Estimated by a model fitted to DFT

Compound, Theory, Ideal work of separation [J/m²]
film of Ba3TiS5(001) (I4/mcm) on Li3TaO4(001) (C2/c), ML-predicted r2SCAN+rVV10, 0.92